Properties predicted by machine learning for possibly hypothetical materials (not calculations)

With ML-DFT-HSE06, we obtain for a (201)-oriented surface of Rb2SrThO4 (P2/m) (from the bulk band edges) an ionization energy of 4.07 eV.